Estimated by a model fitted to DFT

calcium fluoride in Fm-3m, defect pair of W replacing Ca and S replacing F by estimated DFT-HSE06 => binding energy (positive if they attract) (S_F(-1) + W_Ca(0) → S_F–W_Ca(-1)) 1.35 eV
zinc-blende gallium antimonide in F-43m, defect pair of Ta replacing Ga and O replacing Sb by ML-predicted DFT-HSE06 => binding energy (positive if they attract) (Fermi level at mid-gap) 0.54 eV
diamond (carbon), defect pair of Na at an interstitial site and Mn at an interstitial site by estimated DFT-HSE06 => binding energy (positive if they attract) (Mn_i(+2) + Na_i(+1) → Mn_i–Na_i(+3)) -1.24 eV
α-quartz silicon dioxide, defect pair of Sn replacing Si and Ag replacing Si by estimated DFT-HSE06 => binding energy (positive if they attract) (Ag_Si(0) + Sn_Si(0) → Ag_Si–Sn_Si(0)) 0.48 eV